Estimated by a model fitted to DFT

Within estimated hybrid DFT (HSE06), a F–F defect pair (F(i)–F(i)) in h-BN [P6_3/mmc] (remark: shallow levels aren't counted) is found to have an E(0/−2) - E_VBM of 3.19 eV.

An As–vacancy defect pair (As(N)–Vac(Al)) in AlN was studied in ML-hybrid DFT (HSE06) (remark: shallow levels aren't counted), where its E(+4/+3) - E_VBM equals 0.33 eV.

Within estimated hybrid DFT (HSE06), a Br–Mn defect pair (Br(O)–Mn(Hf)) in baddeleyite-type HfO2 (remark: shallow levels aren't counted) is found to have an E(0/−1) - E_VBM of 2.66 eV.

Within surrogate hybrid DFT (HSE06), a Ta–K defect pair (Ta(Al)–K(i)) in θ-Al2O3 [C2/m] (remark: shallow levels aren't counted) is found to have an E(+2/+1) - E_VBM of 4.33 eV.